Surrogate-model predictions

formula & theory & remark & work of separation [J/m^2] \\
\hline
orthorhombic W$_{2}$C(111)/fluorite-type PtIn$_{2}$(110) & estimated r2SCAN+rVV10 & - & 2.89 \\
P63/mmc Co(10-11) on Im-3m V(110) & estimated r2SCAN+rVV10 & - & 5.67 \\
P63mc AlN(11-20) on Pbcm TlF(100) & estimated r2SCAN+rVV10 & - & 0.6 \\
hexagonal Ti$_{2}$AlC(0001)/tetragonal Y$_{2}$BiO$_{2}$(001) & estimated r2SCAN+rVV10 & - & 3.36 \\
hexagonal Pd$_{2}$Si(10-10)/tetragonal V$_{3}$B$_{2}$(100) & estimated r2SCAN+rVV10 & - & 4.24 \\
Heusler Co$_{2}$FeGa(100)/bcc V(100) & estimated r2SCAN+rVV10 & - & 4.96 \\
δ-ZnCl$_{2}$(010)/cubic TiPtSn(110) & estimated r2SCAN+rVV10 & - & 1.25 \\
β′-TaRu(101)/cubic TiN(100) & estimated r2SCAN+rVV10 & - & 3.36 \\
L12 VIr$_{3}$(100)/orthorhombic Rh$_{2}$O$_{3}$(100) & estimated r2SCAN+rVV10 & this method failed a lab check: work of separation & 4.33 \\
P4/nmm ZrSiS(001) on Fd-3m Bi2Ir2O7(100) & estimated r2SCAN+rVV10 & - & 1.03 \\
L12 NbRh$_{3}$(111)/tetragonal MoSi$_{2}$(110) & estimated r2SCAN+rVV10 & - & 4.91 \\
Ce(001) bonded to ZrSi(111) & estimated r2SCAN+rVV10 & this method has passed no lab check, and failed one on pairs that react & 2.66 \\